Rough figures, taken from calculations and perturbed at random.

As for the complex formed by zirconium-site yttrium and zirconium-site hafnium in monoclinic zirconium(IV) oxide (#14), the pair binding energy (Hf<sub>Zr</sub><sup>0</sup> + Y<sub>Zr</sub><sup>-1</sup> -> (Hf<sub>Zr</sub>–Y<sub>Zr</sub>)<sup>-1</sup>, isolated defects minus complex) with approximate HSE06 hybrid DFT comes out at about 0.27 eV.
The approximate HSE06 hybrid DFT functional places the metastable trap depth E<sub>c</sub> − E<sub>t</sub> (−1/−2) for the complex formed by hafnium-site yttrium and hafnium-site scandium in ordered Hf<sub>0.5</sub>Zr<sub>0.5</sub>O<sub>2</sub> (#7, an ordered alloy) at 4.78 eV.
If approximate HSE06 hybrid DFT is used for the complex formed by germanium-site hafnium and germanium-site aluminum in hexagonal germanium(IV) oxide, the resulting acceptor ionization energy (0/−1) is about 1.8 eV.
Based on approximate HSE06 hybrid DFT, the migration barrier in all three dimensions for Si migration by the vacancy mechanism in ZnTe (F-43m, zinc-blende, on Zn's site, paired with a vacancy of Zn, charge 0) is estimated at 1.84 eV.
Question: For SnSb<sub>2</sub>Te<sub>4</sub>/Bi<sub>2</sub>Te<sub>2</sub>S bilayer (remark: unreliable, as it has next to no gap), what is the conduction-band edge of SnSb<sub>2</sub>Te<sub>4</sub> above that of Bi<sub>2</sub>Te<sub>2</sub>S in approximate r2SCAN+rVV10 with HSE06 band edges? Answer: about 0.56 eV.
For reference, the approximate r2SCAN+rVV10 with HSE06 band edges valence-band edge of Sb<sub>2</sub>Se<sub>3</sub> above that of PbClF for an orthorhombic antimony selenide (101)/tetragonal lead chlorofluoride (001) junction is 1.85 eV.
Note on the complex formed by interstitial nitrogen and hydrogen at an interstitial site in alpha-gallium mononitride: donor ionization energy (+1/0) with approximate HSE06 hybrid DFT is 1.4 eV.
With approximate r2SCAN+rVV10 with HSE06 band edges, the conduction-band edge of InSe above that of HfNBr for indium monoselenide/hafnium nitride bromide bilayer is -0.48 eV.
In this work, the E<sub>b</sub> (solute–vacancy, positive = attractive) for diffusion of the Co<sub>Cu</sub>-V<sub>Cu</sub> complex in fcc copper at the approximate r2SCAN meta-GGA level is about -0.03 eV.
Turning to PtSSe/PtTeSe bilayer (remark: this method failed a lab check: barrier for holes), the approximate r2SCAN+rVV10 with HSE06 band edges valence-band edge of PtTeSe above that of PtSSe amounts to 1.01 eV.
The approximate r2SCAN+rVV10 number for the work per unit area to separate the interface into two free surfaces of orthorhombic dinickel silicide (100) with a tetragonal molybdenum disilicide (001) overlayer is 3.89 J/m2.
Applied to the Mo Σ13(510) GB with interstitial C at site 1 and substitutional C at the small-volume site, approximate r2SCAN (VASP, on a learned potential's structure, cutoff ev: 450, mesh ang: 32, semicore: True) gives the grain boundary segregation energy per defect as about -1.20 eV.
The approximate PBE0 value of the trap level E<sub>t</sub> − E<sub>v</sub> (−4/−5) for the complex formed by zirconium-site yttrium and hafnium-site tantalum in ordered Hf<sub>0.5</sub>Zr<sub>0.5</sub>O<sub>2</sub> (#7, an ordered alloy) (remark: some electrons of Ta_Hf–Y_Zr(-4) may be the host's own; some electrons of Ta_Hf–Y_Zr(-5) may be the host's own; Ta_Hf–Y_Zr(-5) may not be converged) is about 6.28 eV.
Approximate r2SCAN meta-GGA grain boundary segregation energy per defect for a Σ27(115) grain boundary in Cu with C in hole 1 and S for its roomy atom and its tight atom taken out: about -0.22 eV.
Q: What is the approximate HSE06 hybrid DFT pair binding energy (neutral defects, isolated defects minus complex) for the complex formed by indium-site zirconium and indium-site zinc in bixbyite diindium trioxide (#206)? A: 2.1 eV.
With exchange and correlation described by approximate r2SCAN+rVV10 with HSE06 band edges, the n-type Schottky barrier for single-layer gallium(II) sulfide in contact with bismuth(01-12) (remark: this method failed a lab check: a barrier's change between two contacts, against spectra) is about 0.01 eV.
Estimated trap level E<sub>t</sub> − E<sub>v</sub> (−2/−4) for the complex formed by nitrogen at an interstitial site and nitrogen at an interstitial site in monoclinic hafnium(IV) oxide (#14) (remark: the host may rearrange around N_i–N_i(-4); N_i–N_i(-4) may not be converged) (approximate r2SCAN meta-GGA): 3.70 eV.
